Pd9MnBi2 (Pmna) by ML-r²SCAN => E_f -0.29 eV per atom